{"formula": "Gd₂W₂O₉", "sg": "C2, monoclinic", "xc": "ML-DFT-HSE06", "high-frequency polarizability α∞ [Å³ per formula unit]": 21.1}
{"formula": "MgZnV₂O₇", "sg": "P2₁/c, monoclinic", "xc": "ML-DFT-HSE06", "high-frequency polarizability α∞ [Å³ per formula unit]": 14.9}
{"formula": "monazite-type YPO₄", "xc": "ML-r2SCAN+U and HSE06", "high-frequency polarizability α∞ [Å³ per formula unit]": 6.66}
{"formula": "Ba2Ti3S8", "sg": "C2/m", "xc": "ML-DFT-HSE06", "high-frequency polarizability α∞ [Å³ per formula unit]": 51.1}